Properties predicted by machine learning:

crystal	symmetry	method	σ_abs/V for a small spherical nanoparticle in water at λ = 700–1350 nm [μm²/μm³]
TiRu2P3	Pmma	ML-r²SCAN+rVV10	4.79
YSiSn6	Amm2	ML-DFT-r2SCAN	2.29
CeSm4Co3	P4/mbm	ML-DFT-r2SCAN	4.06
ErZnCu	P63/mmc	ML-DFT-r2SCAN	3.59
Ti6Ga2C	P4/mmm	ML-DFT-r2SCAN	4.70
Sc2TaIn3P2Pd6	P-1	ML-DFT-r2SCAN	5.11
Sr3Er2Hg2Pd6	Pmmn	ML-DFT-r2SCAN	6.19
Nb5W4Al	P4/mmm	ML-DFT-r2SCAN	3.35